| Crystal | Space group | Case | Method | Remark | Result |
|---|---|---|---|---|---|
| Ca-Ag-Zn compound Ca2AgZn | Cmcm | - | ML-DFT (LDA) | - | E_f -0.27 eV atom⁻¹ |
| yttrium gold selenide (YAuSe2) | R3m | - | ML-r2SCAN+rVV10 | - | conduction-band effective mass 0.251 mₑ |
| ScNb2Rh9 | P4/mmm | (101) surface | ML-DFT-r2SCAN | - | vacuum work function 4.29 eV |
| Na4SrZr7O17 | P422 | - | ML-DFT-r2SCAN | - | estimated E_gap 4.34 eV |
| scandium silver silicide (ScAgSi) | Pnma | (001) slab | ML-DFT-r2SCAN | - | vacuum work function 3.92 eV |
| glassy Si–Ca–Al–O–N (26.4 at.% Si, 8.8 at.% Ca, 6.7 at.% Al, 31.4 at.% O and 26.8 at.% N) | - | - | ML-r2SCAN with HSE06's shift | a learned potential made the glass; this method failed a lab check | estimated Tauc optical gap 5.13 eV |
| SrCN2(11-20) covered by trigonal SiO2(10-10) | - | - | ML-r2SCAN+rVV10 with HSE06 band edges | - | valence band offset (film relative to the substrate) -2.61 eV |
| cesium scandium tin sulfide (CsScSn2S6) | P312 | (0001) slab | ML-DFT-r2SCAN | - | valence band maximum below the vacuum level 4.03 eV |
| Mg2Zn21Cr2Pd7 | P4/n | - | ML-DFT-r2SCAN | - | E_f -0.29 eV atom⁻¹ |
| GaSi2As | Pmn21 | - | ML-DFT-r2SCAN | - | bulk modulus B_0 83 GPa |
| Ca-In-Fe-Sn compound CaIn3Fe4Sn3 | C2 | - | ML-DFT-r2SCAN | - | bulk modulus B_0 72 GPa |
| Sr-Ni-In compound SrNiIn | P-62m | - | ML-DFT-r2SCAN | - | plasma frequency 3.57 eV |
| Pd(100) contact to monolayer Bi2Se3 | - | - | ML-r2SCAN+rVV10 | - | unrelaxed interfacial cleavage energy 2.35 J/m2 |
| thallium manganese scandium fluoride (TlMnScF6) | P312 | - | ML-r2SCAN+U | - | conduction-band effective mass 0.80 mₑ |
| CuZn6AlTe2S6 | Cm | Ta dopant on a Cu site, in the growth that favours it most | ML-r2SCAN with HSE06 band edges | further charges may be stable | defect formation energy E^f for a mid-gap Fermi level 3.51 eV |
| La(111)/GeO2(0001) (quartz type) interface | - | - | ML-r2SCAN+rVV10 | this method failed a lab check | work of interfacial separation per unit area 2.95 J/m2 |